Estimates from a network trained on simulations for real and hypothetical materials (not calculations):

We ran ML-r2SCAN on Rb3Nb(O2)4 (I-42m) and found that its optical permittivity ε_opt is 2.7.

When the AuSn (0001) (P6₃/mmc)/MgO (100) (Fm3̄m) interface is calculated with ML-r2SCAN+rVV10 (remark: this method failed a lab check), the work of separation per unit area is 0.6 J m⁻².